Estimates only: a machine-learned model predicted what each named method would give, and no value below is a calculation or measurement. Some random noise has been added.

For Ge at a site normally held by Si at the interface of IrSn on Si(001) (remark: an idealized interface), the solute segregation energy (energy with the dopant at its preferred interface site less that with it in the semiconductor) expected from estimated r2SCAN is 0.1 eV.
Entry for the B interstitial in the interfacial region of Nb3Ge/Ge(111) (remark: an idealized interface): estimated r2SCAN segregation energy per dopant atom = about -2.55 eV.
Entry for As occupying one Si site at an interface site in the IrSi/SiGe(110) stack (remark: an idealized interface): estimated r2SCAN segregation energy (negative when the best interface site is more stable than a site inside the semiconductor) = about -1.1 eV.
Estimated dopant segregation energy (best interface site relative to the semiconductor interior, negative if the interface is preferred) for a single Cl interstitial at the boundary between Si(001) and a film of LaZn (remark: an idealized interface) (estimated r2SCAN): -6.7 eV.
The estimated r2SCAN energy of segregation (dopant at the optimal interface site minus dopant in the semiconductor) for P substituting for Si where Pd5B2 (relaxed from COD 1525620) meets Si(001) (remark: an idealized interface) is -0.76 eV.
Evaluating the segregation energy (dopant energy at the best interface site minus that inside the semiconductor) for interstitial Ru at an interface site in the Pb/SiGe(110) stack (remark: an idealized interface) with estimated r2SCAN gives about -1.9 eV.
Going by estimated r2SCAN, the dopant segregation energy (positive if the dopant prefers the semiconductor interior to every interface site) for C substituting for Si at an interface site in the TaGe2/Si(001) stack (remark: an idealized interface) should be -0.60 eV.
Our estimated r2SCAN estimate of the interface segregation energy (lowest-energy interface site minus semiconductor bulk site) for the Fe_i defect at the buried interface of PdGe-covered Si(001) (remark: an idealized interface) is about -1.9 eV.
Applied to the amorphous Tb2O3/Si(001) heterointerface hosting a substitutional Mg atom (remark: an idealized interface; a learned potential made the glass), estimated r2SCAN gives the interfacial segregation energy (energy at the preferred interface site, taking the semiconductor interior as zero) as -1.6 eV.
Applied to the Zn_i defect at the boundary between Si(110) and a film of NbGe2 (CrSi2 type) (remark: an idealized interface), estimated r2SCAN gives the bulk-to-interface transfer energy (dopant energy at the best interface site minus that in the semiconductor) as -2.54 eV.
[estimated r2SCAN] The energy of segregation (dopant at the optimal interface site minus dopant in the semiconductor) for an interstitial vanadium atom in the interfacial region of TiN (rock salt)/Ge(001) (remark: an idealized interface) is -3.2 eV.
